ML-r2SCAN with HSE06 band edges gives a Se substitutional on S in bismuth gallium sulfide BiGa2S4 (P4/nnc) (in the growth limit that most favours this defect) (remark: further charges may be stable) an E_form (EF at midgap) of 0.07 eV.

ML-r2SCAN+rVV10 with HSE06 band edges gives Ba vacancy in Sr2BaAs2 (Ibam) (in the growth that favours it most) (remark: further charges may be stable) an E_form (EF at midgap) of 1.39 eV.

ML-r2SCAN+rVV10 with HSE06 band edges gives an Ag substitutional on Te in Bi2TeS2 (R3m) (in the growth limit that most favours this defect) (remark: further charges may be stable) an E_form (EF at midgap) of 0.89 eV.

ML-r2SCAN+rVV10 with HSE06 band edges predicts that a Sb vacancy defect in CdB4Sb4Te (R3m) (in the growth limit that most favours this defect) (remark: further charges may be stable) has an E_form (EF at midgap) of 2.14 eV.

ML-r2SCAN with HSE06 band edges predicts that Na on Sr's site in Sr3Al2P4 (C2/c) (in the growth that favours it most) (remark: further charges may be stable) has an E_form (EF at midgap) of 0.15 eV.

ML-r2SCAN+rVV10 with HSE06 band edges gives a N substitutional on Te in zinc beryllium telluride ZnBeTe2 (Pmn2_1) (in the growth limit that most favours this defect) (remark: further charges may be stable) an E_form (EF at midgap) of 2.02 eV.

ML-r2SCAN+rVV10 with HSE06 band edges predicts that a La substitutional on Ba in BaAgTeF (P4/nmm) (in the growth limit that most favours this defect) (remark: further charges may be stable) has an E_form (EF at midgap) of 0.81 eV.

ML-r2SCAN+rVV10 with HSE06 band edges predicts that Zn on the Mg site in ordered Mg0.125Zn0.875Te (F-43m) (in the growth limit that most favours this defect) (remark: further charges may be stable) has an E_form (EF at midgap) of -0.09 eV.

ML-r2SCAN+rVV10 with HSE06 band edges gives a S self-interstitial in Cu2InAlSe3S (P1) (in the growth limit that most favours this defect) (remark: further charges may be stable) an E_form (EF at midgap) of 2.23 eV.

ML-r2SCAN with HSE06 band edges gives Mg on Ho's site in Ho2SnPd2Pb3O10 (P42/m) (in the growth that favours it most) (remark: further charges may be stable) an E_form (EF at midgap) of 0.76 eV.

ML-r2SCAN with HSE06 band edges gives Mn on the Li site in Li2MnP4O12 (Pnma) (in the growth limit that most favours this defect) (remark: further charges may be stable) an E_form (EF at midgap) of 1.01 eV.

ML-r2SCAN with HSE06 band edges predicts that a Ta substitutional on Se in Cu3PSe4 (I-42m) (in the growth limit that most favours this defect) (remark: further charges may be stable) has an E_form (EF at midgap) of 4.54 eV.

ML-r2SCAN with HSE06 band edges predicts that an In substitutional on Zn in CsRbZnSn intermetallic (P312) (in the growth limit that most favours this defect) (remark: further charges may be stable) has an E_form (EF at midgap) of 0.44 eV.

an ML model of the study of a defect (r2SCAN, against HSE06's band edges) gives interstitial Ne in magnesium zirconium oxide MgZrO3 (R3c) (remark: further charges may be stable) a defect formation energy E_f (EF at midgap, most favorable chemical potentials) of 2.93 eV.

ML-r2SCAN+rVV10 with HSE06 band edges gives a Na substitutional on Cd in CdZn4Te4S (Imm2) (in the growth limit that most favours this defect) (remark: further charges may be stable) an E_form (EF at midgap) of 0.17 eV.

ML-r2SCAN with HSE06 band edges gives interstitial La in LaVO4 (C2/c) (in the growth that favours it most) (remark: further charges may be stable) an E_form (EF at midgap) of 2.07 eV.